Rough figures, taken from calculations and perturbed at random

monoclinic HfO2 in P21/c, single N atom replacing O paired with a single Sn atom replacing Hf at nearest-neighbour distance by approximate HSE06 (remark: some electrons of N_O–Sn_Hf(-3) may be the host's own) → binding energy (positive if they attract) (N_O(-1) + Sn_Hf(-2) → N_O–Sn_Hf(-3)) -0.79 eV